Surrogate-model predictions

[ML-HSE06] monoclinic HfO2, 1NN complex of one Na atom in an interstitial position with the Mn_i defect (remark: shallow levels aren't counted): +1/0 thermodynamic level below the CBM = 1.6 eV